Values estimated by a neural network for possibly hypothetical materials

[ML-r2SCAN] amorphous SiO2/HfO2 gate stack with 75% Dy–25% Y oxide dipole layer (remark: a learned potential made the glass; this method failed a lab check; the HfO2 is largely crystalline): gate threshold voltage shift = -0.39 V
[ML-r2SCAN] Ga2Mg2Te2Se3 in P-3m1: predicted E_gap = 1.4 eV
[ML-r2SCAN] Cu2ZrSc3 in P4mm: elastic shear modulus = 42 GPa
[ML-HSE06] Si5C4 in P-4m2, (110) surface, from the bulk band edges: VBM depth below vacuum = 5.7 eV
[ML-r2SCAN] largely disordered PtCo/a-HfSiO4 gate stack, with 7 interfacial O atoms per nm² (remark: a learned potential made the glass): unrelaxed W_sep = 1.3 J/m^2
[ML-r2SCAN+rVV10] NaTl2SrBr5 in Cmc21, neutral Tl vacancy, Tl-rich: E_form = 2.3 eV
[ML-r2SCAN+rVV10 with HSE06 band edges] FePd(101)/CdZnTe2(100) [zincblende (110)] (remark: this method failed a lab check): φBn = 0.5 eV
[ML-r2SCAN] RbSr2HAs2O8(001) slab in P-1, from the bulk band edges: VBM depth below vacuum = 5.9 eV
[ML-r2SCAN+rVV10] amorphous W0.64Sn0.27Al0.09O2.595 (remark: a learned potential made the glass): formation energy per atom = -2.2 eV/atom
[ML-r2SCAN] TiGe2N4 in R-3: enthalpy of formation = -0.6 eV/atom
[ML-r2SCAN] Ti host with S solute at T = 550 K: segregation free energy at grain boundaries (ΔF_seg) = -0.5 eV
[ML-r2SCAN] ZrO(CO3) in Pbca, (100) surface: surface formation energy = 0.6 J/m^2